ML estimates.

With ML-r2SCAN meta-GGA, we obtain for Y$_{2}$Rh$_{6}$Sn [C2/m] a real part of the dielectric function at 633 nm of -8.0.
Calculations on In$_{4}$Pt$_{2}$SnSi [P$\bar{6}$m2] with ML-r2SCAN meta-GGA yield a real part of the dielectric function at 633 nm of -7.7.